The following values are all machine-learning estimates of the named functional's results, rather than calculations or measurements. Some random noise has been added.

Turning to a single O interstitial adjacent to Pt substituting for Ge in germanium, the ML-HSE06 defect binding energy (pair and separate parts all uncharged, positive means bound) amounts to 0.4 eV.
The ML-r2SCAN+rVV10 relaxed separation work for ruthenium diboride-type OsB2(110) covered first with Mn at an areal density of 6.0 nm^-2 and then with Ir(111) (remark: this method has passed no lab check, and failed one on pairs that react) is about 4.15 J/m2.
System: the nearest-neighbour pair of Ca at a site normally held by Si and interstitial Ti in SiC (F-43m); functional: ML-HSE06; binding energy (drop in energy from two distant neutral defects to one neutral pair): 3.07 eV.
Result for a single H interstitial at the Y2Au/SiGe(110) interface (remark: an idealized interface), ML-r2SCAN level, bulk-to-interface segregation energy: -2.0 eV.
Evaluating the work of adhesion (energy per area to part the interface into relaxed surfaces, leaving the impurity where the energy is lower) for α-cristobalite-type SiO2(001) covered first with O at 1/2 monolayer coverage and then with TiN(001) (remark: this method failed a lab check: a work of adhesion's change between two substrates) with ML-r2SCAN+rVV10 gives about 2.4 J/m².
ML-HSE06 neutral-pair binding energy for the Cr interstitial adjacent to a single Ru atom replacing Si in Si: 1.7 eV.
Result for an extra Sc atom between lattice sites trapped by the dopant-decorated vacancy Ge3V in Si (remark: all defects neutral), ML-HSE06 level, incremental interstitial binding energy: 3.1 eV.
In ML-r2SCAN+rVV10, the work of separation after relaxation associated with Os(0001) on B-type pentoxide-type Nb2O5(111) with 0.88 ML of Cr trapped beneath the film (remark: this method failed a lab check: a work of adhesion's change between two substrates) is 3.20 J/m².
For the binding energy (energy released when two neutral defects form a neutral pair) for Si containing H at a site normally held by Si and a single Ni interstitial as nearest neighbours, the ML-HSE06 value is 3.12 eV.
With exchange and correlation described by ML-r2SCAN+rVV10, the work of separation after relaxation for an overlayer of Ir(111) on α-silicon nitride-type Si3N4(0001) with C at a dose of 9.6e14 cm^-2 at the buried interface (remark: this method failed its lab check) is 2.0 J/m2.
Going by ML-HSE06, the pair binding energy (energy of the isolated neutral defects minus that of the neutral pair) for one Ta atom in an interstitial position and Re substituting for Si on neighbouring sites in 3C-SiC should be 2.85 eV.
Entry for the Co interstitial directly beside the Cu_i defect in Si (Fd-3m): ML-HSE06 neutral binding energy (referenced to the two isolated neutral defects, positive if pairing is favoured) = about 0.6 eV.
